Estimated by a model fitted to DFT

Crystal, Case, Method, "E_bind (EF at the CBM, energy cost of separating the pair) [eV]"
3C-SiC, Te_Si–Ag_Si, surrogate DFT-HSE06, 2.26